Machine-learning estimates, not calculations

surrogate r²SCAN+rVV10 predicts that C(0001) [P6_3/mmc] on top of Ta2Si(211) [I4/mcm] has a work per unit area to separate the interface into two free surfaces of 0.47 J/m².
surrogate r²SCAN+rVV10 predicts that P63/mmc Ti3Al(0001) on P6/mmm BaAg5(0001) has a work per unit area to separate the interface into two free surfaces of 2.86 J/m².
surrogate r²SCAN+rVV10 gives P-3m1 La2O3(0001) on I4/mcm AgAuF4(112) a work per unit area to separate the interface into two free surfaces of 0.88 J/m².
surrogate r²SCAN+rVV10 predicts that CoGe2(110) [Cmce] on top of CuAlSe2(110) [I-42d] (remark: this method failed a lab check: work of separation) has a work per unit area to separate the interface into two free surfaces of 1.07 J/m².
surrogate r²SCAN+rVV10 gives Zr2Si(101) [I4/mcm] on top of ZnGa2Se4(100) [I-4] (remark: this method failed a lab check: work of separation) a work per unit area to separate the interface into two free surfaces of 1.76 J/m².
surrogate r²SCAN+rVV10 gives MgCu2(100) [Fd-3m] on top of MgAg(100) [Pm-3m] a work per unit area to separate the interface into two free surfaces of 2.29 J/m².
surrogate r²SCAN+rVV10 predicts that Pd(111) bonded to zinc blende-type BN(110) (remark: this method failed its lab check) has a reversible work per unit area to separate the interface into two free surfaces of 1.79 J/m².
surrogate r²SCAN+rVV10 predicts that KTaO3(100) [Pm-3m] on top of BaTe(100) [Fm-3m] has a work per unit area to separate the interface into two free surfaces of 0.3 J/m².